Values estimated by a neural network for known or invented materials (not first-principles results).

At the ML-r2SCAN+rVV10 level, La3ZrBi4 [Cmmm] shows an elastic constant (C11) of 112 GPa.